Surrogate-model predictions

CuMnAs(001) [P4/nmm]/ThNi2(10-11) [P6/mmm] stack by ML-predicted r2SCAN+rVV10 → work of separation per unit area 3.1 J m⁻²
Ni(001) coating on Ti-ended Ti2GaC(0001) (211 MAX structure) by ML-predicted r2SCAN+rVV10 (remark: this method has passed no lab check, and failed one on pairs that react) → interface separation energy 5.4 J m⁻²
V(110) [Im-3m]/Cs(111) [Im-3m] stack by ML-predicted r2SCAN+rVV10 → work of separation per unit area 0.7 J m⁻²
IrGe(011) [Pnma]/Ti5Al2C3(0001) [R-3m] stack by ML-predicted r2SCAN+rVV10 → work of separation per unit area 4.3 J m⁻²
WSi2(101) [I4/mmm]/PtCoO2(01-12) [R-3m] stack by ML-predicted r2SCAN+rVV10 → work of separation per unit area 2.6 J m⁻²
HfSi2(021) [Cmcm]/ScPd3(110) [Pm-3m] stack by ML-predicted r2SCAN+rVV10 → work of separation per unit area 3.8 J m⁻²
Fm-3m Cu(110) on Fm-3m NaCl(110) by ML-predicted r2SCAN+rVV10 (remark: this method failed a lab check: work of separation) → work of separation per unit area 0.6 J m⁻²
YIr2(111) [Fd-3m]/TiAl3(001) [I4/mmm] stack by ML-predicted r2SCAN+rVV10 → work of separation per unit area 3.8 J m⁻²
Li(110) [Im-3m]/SrTl(100) [Pm-3m] stack by ML-predicted r2SCAN+rVV10 → work of separation per unit area 1.5 J m⁻²
LiO(10-10) [P6_3/mmc]/Ba2Bi2O5(100) [P2_1/c] stack by ML-predicted r2SCAN+rVV10 → work of separation per unit area 0.6 J m⁻²
Sb2Te(0001) [P-3m1]/NdTe(100) [Fm-3m] stack by ML-predicted r2SCAN+rVV10 → work of separation per unit area 0.7 J m⁻²
Ta5Si3(101) [I4/mcm]/Ge2ON2(110) [Cmc2_1] stack by ML-predicted r2SCAN+rVV10 (remark: this method failed a lab check: work of separation) → work of separation per unit area 3.4 J m⁻²
Pmmn TaNi3(010) on P213 CoSi(110) by ML-predicted r2SCAN+rVV10 → work of separation per unit area 4.5 J m⁻²
Al(111) [Fm-3m]/Ho(10-11) [P6_3/mmc] stack by ML-predicted r2SCAN+rVV10 → work of separation per unit area 2.5 J m⁻²
B6P(01-12) [R-3m]/HfZrO4(102) [P2_1] [ferroelectric hafnia (210)] stack by ML-predicted r2SCAN+rVV10 → work of separation per unit area 2.2 J m⁻²
Mg(0001) coating on Pd2Si(11−21) (Fe2P structure) by ML-predicted r2SCAN+rVV10 (remark: this method has passed no lab check, and failed one on pairs that react) → interface separation energy 2.3 J m⁻²
P-3m1 Sc2C(01-11) on P4/mbm V3B2(100) by ML-predicted r2SCAN+rVV10 → work of separation per unit area 3.4 J m⁻²
I-42d ZnSnP2(110) on Fm-3m ScN(100) by ML-predicted r2SCAN+rVV10 → work of separation per unit area 0.7 J m⁻²
Ta(110) [Im-3m]/YNi2(111) [Fd-3m] stack by ML-predicted r2SCAN+rVV10 → work of separation per unit area 3.4 J m⁻²
P3121 GeO2(10-10) on P63/mmc CuAlO2(11-20) by ML-predicted r2SCAN+rVV10 → work of separation per unit area 2.3 J m⁻²
Ti3AlC(111) [Pm-3m]/CoSi2(111) [Fm-3m] stack by ML-predicted r2SCAN+rVV10 → work of separation per unit area 3.9 J m⁻²
PrPt2(100) [Fd-3m]/Pt2Si(112) [I4/mmm] stack by ML-predicted r2SCAN+rVV10 → work of separation per unit area 3.4 J m⁻²
ThTe(110) [Pm-3m]/Pd4Se(001) [P-42_1c] stack by ML-predicted r2SCAN+rVV10 → work of separation per unit area 3.6 J m⁻²
Mg(0001) [P6_3/mmc]/ZrRh3(100) [Pm-3m] stack by ML-predicted r2SCAN+rVV10 → work of separation per unit area 3.6 J m⁻²